Neural-network predictions for materials that may not exist (not calculations).

compound & space group & theory & longitudinal sound speed [km/s] \\
\hline
As$_2$AuBa & Cmcm, no. 63 & ML-DFT (r2SCAN) & 3.5 \\